Crystal  Symmetry  System  Method  Remark  Result
LaMg₁₁Cd  C2/m  (201) surface plane  ML-r2SCAN meta-GGA  -  surface energy 0.84 J/m2
MgCd3Te4  P-43m  Li on Cd's site  ML-DD-RSH-CAM  further charges may be stable  transition level above valence band (0/-1) 0.16 eV
Lu₅Ir₃  P6₃/mcm  -  ML-r2SCAN meta-GGA  without LO-TO splitting  highest zone-center phonon frequency 196 cm-1
BiTeF₈  P4₁  -  ML-r2SCAN+rVV10  -  mean electron effective mass 6.5 m_e
K₆AmO₆  R3̄  Kᵢ defect, Δμ at the growth limit of lowest defect ΔHf  ML-r2SCAN with HSE06 band edges  further charges may be stable  formation energy with Fermi level in mid gap 0.58 eV
Cs₆VW₃Br₈Cl₆  Cmce  -  ML-r2SCAN+U+rVV10  -  hole mass 11.5 m_e
Rb₂HgOF₂  Immm  (111) surface plane  ML-r2SCAN meta-GGA  -  ionization energy 3.96 eV
Nb₃Se₄  P6₃/m  -  ML-r2SCAN meta-GGA  -  mean linear thermal expansion at 300 K 9.2 ppm/K
amorphous Ga₀.₄₆Ge₀.₁₂Se₀.₄₂  -  -  ML-r2SCAN with HSE06's shift  a learned potential made the glass; this method failed a lab check  predicted Tauc gap 1.15 eV
MgZn₃S₄  Pmn2₁  (230) surface plane  ML-r2SCAN meta-GGA  -  adsorption energy of H2O by r2SCAN -0.95 eV
interface of In₀.₂₅Ga₀.₇₅As₀.₆₈₇₅Sb₀.₃₁₂₅ with InₓAl₁₋ₓAs (x = 0.0625), strained to In₀.₃₁₂₅Ga₀.₆₈₇₅Sb (001)  -  -  ML-HSE06 + spin-orbit coupling  this method failed a lab check  hole barrier from the first layer into the second 0.52 eV
NdNO₃  Pbca  (021) surface plane  ML-r2SCAN+rVV10  -  surface energy 0.72 J/m2
NiCr₂V₃(MoO₄)₆  P1  -  ML-r2SCAN+U  -  shear modulus 69 GPa
CaIn4Ir2C3  Cmcm  (010) surface  an ML model of the study of adsorption in HSE06+D4 (starting from r2SCAN's structures)  -  adsorption energy of N by HSE06+D4 0.81 eV
amorphous La₀.₃₂Sb₀.₁₄Te₀.₃₉Se₀.₁₅  -  -  ML-r2SCAN+rVV10  a learned potential made the glass  density 5.96 g/cm³
Al₃Hf in contact with a-HfSiO₄, interfacial oxygen 4.5 nm⁻²  -  -  ML-r2SCAN meta-GGA  a learned potential made the glass  unrelaxed work of separation 1.83 J/m²